Approximate values from a learned model (not first-principles results).

Calculations on Nb3Pb on CdSe(10-10) with ML-r²SCAN yield an interface energy of 0.39 J/m².

Calculations on a film of NbCrN on GaN(0001) with ML-r²SCAN yield an interface energy of 0.00 J/m².

Calculations on a film of TaS2 on CdS(0001) with ML-r²SCAN yield an interface energy of 0.52 J/m².

Calculations on a film of Pd2Ga on CdS(000-1) with ML-r²SCAN yield an interface energy of 0.92 J/m².

Calculations on a film of YNi on diamond(111) with ML-r²SCAN yield an interface energy of 2.55 J/m².

With ML-r²SCAN, we obtain for a film of HfPt3 on In2AsP(001) an interface energy of 1.08 J/m².

Calculations on Mo2N on AlGaAs2(110) with ML-r²SCAN yield an interface energy of 1.27 J/m².

With ML-r²SCAN, we obtain for a film of HfAl3 on CdS(0001) an interface energy of 0.22 J/m².

Calculations on a film of Cu2As on Ge(110) with ML-r²SCAN yield an interface energy of 0.46 J/m².

Calculations on a film of NbPt2 on Si(100), with Ba segregated at the interface with ML-r²SCAN yield an interface energy of -0.08 J/m².

Calculations on a film of ScPd2Ga on InGaAs2(001) with ML-r²SCAN yield an interface energy of 0.45 J/m².

With ML-r²SCAN, we obtain for a film of ErAs on AlGaN2(10-10) an interface energy of 1.52 J/m².

Calculations on a film of Bi on c-BN(110) with ML-r²SCAN yield an interface energy of 3.42 J/m².

With ML-r²SCAN, we obtain for a film of Nb3Se4 on Cd2SeTe(001) an interface energy of 0.62 J/m².

With ML-r²SCAN, we obtain for Pt3In on AlGaSb2(001) an interface energy of -0.54 J/m².

Calculations on ZrNi2Ga on GaP(110) with ML-r²SCAN yield an interface energy of 0.41 J/m².

Calculations on a film of ZrOs2 on ZnSe(001) with ML-r²SCAN yield an interface energy of 0.53 J/m².

Calculations on a film of Tb on AlGaN2(10-10) with ML-r²SCAN yield an interface energy of -2.12 J/m².

Calculations on Hf2Ni on SiGe(110) with ML-r²SCAN yield an interface energy of -0.05 J/m².

With ML-r²SCAN, we obtain for IrSi on ZnSe(001) an interface energy of 1.73 J/m².

Calculations on a film of Cu3Se2 on SiGe(100) with ML-r²SCAN yield an interface energy of 0.36 J/m².

Calculations on a film of LaZn on InAlP2(001) with ML-r²SCAN yield an interface energy of -1.82 J/m².

Calculations on a film of YSb on c-BN(110) with ML-r²SCAN yield an interface energy of 2.90 J/m².

Calculations on a film of PtBi on GaN(000-1) with ML-r²SCAN yield an interface energy of 1.56 J/m².